Machine-learning estimates, not calculations

hexagonal Nb<sub>4</sub>AlC<sub>3</sub>(0001) with a hexagonal Pm(0001) overlayer
functional: estimated r²SCAN+rVV10
ideal work of separation: 3.1 J/m²

orthorhombic InGaN<sub>2</sub>(110) [wurtzite (10-10)] with a hexagonal AuSn(10-10) overlayer
functional: estimated r²SCAN+rVV10
remark: this method failed a lab check: work of separation
ideal work of separation: 1.6 J/m²

cubic RaF<sub>2</sub>(111) with a tetragonal NbIr(110) overlayer
functional: estimated r²SCAN+rVV10
remark: this method failed a lab check: work of separation
ideal work of separation: 1.2 J/m²

cubic Ag(110) with a cubic HoRh(110) overlayer
functional: estimated r²SCAN+rVV10
ideal work of separation: 2.3 J/m²